| Formula | Functional | Remark | Result |
|---|---|---|---|
| tetragonal Ti2N (110)/cubic SrPd2 (111) | ML-r²SCAN+rVV10 | this method failed a lab check | work of separation 2.92 J/m² |
| amorphous SiO2–HfO2 dielectric stack incorporating a layer of Lu–Nd–O with cation fractions of 75% Lu and 25% Nd | ML-r²SCAN | a learned potential made the glass; this method failed a lab check; the HfO2 is largely crystalline | V_t shift -0.326 V |